Predictions of a model fitted to DFT for possibly hypothetical materials.

When Hf6 Ni1 P2 (space group P$\bar{6}$2m) is calculated with ML-r2SCAN, the predicted bandgap energy is 0.0 eV.